Rough figures, taken from calculations and perturbed at random

formula	system	functional	+1/0 thermodynamic level (from VBM) [eV]
monoclinic HfO2	Nb_Hf-Zr_Hf complex	approximate HSE06	4.46